ML estimates (not simulated directly).

We ran ML-r²SCAN with HSE06's shift on non-crystalline HfAlTiOx (Hf:Al:Ti = 42:33:25) (remark: a learned potential made the glass; this method failed a lab check) and found that its predicted optical gap E_opt from Tauc extrapolation is 4.31 eV.
We ran ML-DFT (r2SCAN) on amorphous Si82Al15La3 oxide (remark: a learned potential made the glass) and found that its energy of formation is -2.96 eV per atom.